Crystal, Symmetry, Case, Theory, Remark, Acceptor ionization energy (-1/0) [eV]
tetragonal BaMgAsF, P4/nmm, Pd(Mg) defect, ML-DD-RSH-CAM, further charges may be stable, 1.4
Y4Si2O7S3, I41/amd, Mg on Y's site, ML-r2SCAN with HSE06 band edges, further charges may be stable, 0.9
monoclinic palladium selenate, C2/c, N(O) defect, ML-HSE, further charges may be stable, 2.3
monoclinic CaAlGeO4F, C2/c, V(F) defect, ML-r2SCAN with HSE06 band edges, further charges may be stable, 4.8
orthorhombic ScAl3N4, Pmn21, K(N) defect, ML-DD-RSH-CAM, further charges may be stable, 4.2
triclinic Y2P2O7·2H2O, P-1, Rh(Y) defect, ML-r2SCAN with HSE06 band edges, further charges may be stable, 3.4
monoclinic Cu2HfTe3, C2/m, H(i) defect, ML-DD-RSH-CAM, further charges may be stable, 0.1
monoclinic ZnIn2F8, P21/c, V(F) defect, ML-r2SCAN with HSE06 band edges, further charges may be stable, 4.9
orthorhombic NaCuZrS3, Cmcm, V(Na) defect, ML-r2SCAN with HSE06 band edges, further charges may be stable, 0.0
orthorhombic tellurium dioxide, Fdd2, Mn(Te) defect, ML-HSE, further charges may be stable, 1.1
Ba4Nb2O9, P63/m, Cl on O's site, ML-HSE, further charges may be stable, 4.2
Rb2MnF8, Pnma, Ti on F's site, ML-HSE, further charges may be stable, 3.2
triclinic yttrium tungstate, P-1, V(O) defect, ML-DD-RSH-CAM, further charges may be stable, 6.3
tetragonal Ca2ZnN2, I4/mmm, Li(Zn) defect, ML-r2SCAN with HSE06 band edges, further charges may be stable, 0.1
triclinic silver dimolybdate, -, Ti(Mo) defect, ML-HSE, further charges may be stable, 0.7
tetragonal SiSn3O8, I4mm, N(O) defect, ML-HSE, further charges may be stable, 2.2
orthorhombic SnGeO4, Cmmm, N(O) defect, ML-HSE, further charges may be stable, 2.3
monoclinic Ag2SiSe3, P21/c, N(Se) defect, ML-HSE, further charges may be stable, 0.1
tetragonal LiMgInF6, P42nm, Li(i) defect, ML-DD-RSH-CAM, further charges may be stable, 9.3
orthorhombic Ba2MgBiSb, Cmc21, C(Sb) defect, ML-r2SCAN+rVV10 with HSE06 band edges, further charges may be stable, 0.7
tetragonal Eu5Y5Tm6O24, I-42d, O(i) defect, ML-DD-RSH-CAM, further charges may be stable; 4f levels left out, 2.9
aktashite (Cu6Hg3As4S12), -, Co(As) defect, ML-HSE, further charges may be stable, 0.2
monoclinic SrCa(CO3)2, P21/m, Cl(O) defect, ML-r2SCAN with HSE06 band edges, further charges may be stable, 3.7
hexagonal MgNiO3, P63/mmc, N(O) defect, ML-r2SCAN with HSE06 band edges, further charges may be stable, 2.4